A fitted model's guesses for real and hypothetical materials

When Ba2ZrSe4 in I4/mmm is calculated with ML-r²SCAN+rVV10 and PBEsol, the low-frequency dielectric constant is 44.4.
We ran ML-r²SCANh on MgCdS2 in P21/c and found that its low-frequency dielectric constant is 7.7.
When LiLa4AgO8 in Cmmm is calculated with ML-r²SCAN and HSE06, the low-frequency dielectric constant is 26.3.
When Li2CdSb(OH)O3 in P-1 is calculated with ML-r²SCAN and r²SCAN+rVV10, the low-frequency dielectric constant is 8.0.
We ran ML-r²SCAN and HSE06 on SrScMgRuO6 in Pc and found that its low-frequency dielectric constant is 22.5.
We ran ML-r²SCAN+rVV10 on Na2SnGeBr6 in R3 and found that its low-frequency dielectric constant is 11.1.
When MgZn4O5 in P3m1 is calculated with ML-r2SCAN meta-GGA, the low-frequency dielectric constant is 8.2.
When BaSrSb4Cl24 in Cm is calculated with ML-r²SCAN+rVV10 and HSE06, the low-frequency dielectric constant is 5.93.